Estimates, from a fitted model

ML-estimated band gap [electron volts]:
CoGa2Se4 1.9
Gd4Fe(SbS5)2 1.1
Rb4BrF9 4.6
Sr3Na0.87K0.13TaO6 4.6
CsIn2PSe2 1.8
Ni2Ag4Sn3Se8S 0.9
Sr1.8La0.2FeSbO6 2.3
Ag2ZnGeS4 2.5